Neural-network predictions (not first-principles results).

ML-r2SCAN with HSE06 band edges run on MgZn2Se3 (Cc), N_{Se} (remark: further charges may be stable) finished: transition level above valence band (0/-1) = 0.26 eV
ML-HSE06 run on Ba2SnSbN (R3m), Ti_{Sn} (remark: further charges may be stable) finished: transition level above valence band (0/-1) = 0.78 eV
ML-r2SCAN with HSE06 band edges run on Tb3CuSnS7 (P6_3), Ge_{Sn} (remark: further charges may be stable; 4f levels left out) finished: transition level above valence band (0/-1) = 2.00 eV
ML-HSE06 run on Al4C2OS (I-4), C on S's site (remark: further charges may be stable) finished: transition level above valence band (0/-1) = 0.69 eV
ML-r2SCAN with HSE06 band edges run on BaLi6TeIrO9 (P-1), N_{Te} (remark: further charges may be stable) finished: transition level above valence band (0/-1) = 1.31 eV
ML-DD-RSH-CAM run on CaS2 (C2/c), Si on S's site (remark: further charges may be stable) finished: transition level above valence band (0/-1) = 2.12 eV
ML-DD-RSH-CAM run on LiTlPaS3 (Cmcm), S vacancy (remark: further charges may be stable) finished: transition level above valence band (0/-1) = 2.46 eV
ML-r2SCAN+rVV10 with HSE06 band edges run on CdGeAs2 (I-42d), Ga_{Ge} (remark: further charges may be stable) finished: transition level above valence band (0/-1) = 0.00 eV
ML-HSE06 run on Na3PSe4 (Pmn2_1), v_{Na} (remark: further charges may be stable) finished: transition level above valence band (0/-1) = 0.49 eV
ML-HSE06 run on NaMnB5O9 (P2_1/c), Sr_{Mn} (remark: further charges may be stable) finished: transition level above valence band (0/-1) = 5.18 eV
ML-r2SCAN with HSE06 band edges run on Ge(SeO3)2 (Pa-3), B on Ge's site (remark: further charges may be stable) finished: transition level above valence band (0/-1) = 1.65 eV
ML-DD-RSH-CAM run on Zn3BeO4 (Pmn21), Li on Be's site (remark: further charges may be stable) finished: transition level above valence band (0/-1) = 1.59 eV
ML-r2SCAN+rVV10 with HSE06 band edges run on SiS2 (Pbam), S vacancy (remark: further charges may be stable) finished: transition level above valence band (0/-1) = 3.33 eV
ML-r2SCAN with HSE06 band edges run on Mg2SnGeP4 (I-4), Al_{Ge} (remark: further charges may be stable) finished: transition level above valence band (0/-1) = 0.15 eV
ML-r2SCAN+rVV10 with HSE06 band edges run on PdSeO3 (P2_1/m), Cl_{O} (remark: further charges may be stable) finished: transition level above valence band (0/-1) = 1.87 eV
ML-HSE06 run on Si (Fd-3m), H_{i} (remark: further charges may be stable) finished: transition level above valence band (0/-1) = 0.99 eV
ML-DD-RSH-CAM run on Cu2F2TeSe3 (C2), Se vacancy (remark: further charges may be stable) finished: transition level above valence band (0/-1) = 1.14 eV
ML-r2SCAN+rVV10 with HSE06 band edges run on C16H12K2O6 (P2_1/c), N_{O} (remark: further charges may be stable) finished: transition level above valence band (0/-1) = 2.77 eV
ML-r2SCAN with HSE06 band edges run on AgGaS2 (I-42d), S_{Ga} (remark: further charges may be stable) finished: transition level above valence band (0/-1) = 1.09 eV
ML-DD-RSH-CAM run on ZnSiP2 (I-42d), Au_{Si} (remark: further charges may be stable) finished: transition level above valence band (0/-1) = 0.86 eV
ML-r2SCAN with HSE06 band edges run on SrGeTeO6 (P312), As on Te's site (remark: further charges may be stable) finished: transition level above valence band (0/-1) = 1.94 eV
ML-r2SCAN with HSE06 band edges run on Ba2MnO4 (Pnma), N on O's site (remark: further charges may be stable) finished: transition level above valence band (0/-1) = 1.92 eV
ML-r2SCAN with HSE06 band edges run on Mg2GeO4 (Pnma), Co on Mg's site (remark: further charges may be stable) finished: transition level above valence band (0/-1) = 5.26 eV
ML-HSE06 run on Y3IrO6 (R-3), N_{O} (remark: further charges may be stable) finished: transition level above valence band (0/-1) = 0.87 eV